Estimates for ideal, clean interfaces

compound, theory, work of interfacial separation [J m⁻²]
AuSn (0001) (P63/mmc)/ScGe (001) (Cmcm) junction, ML-r2SCAN+rVV10, 2.14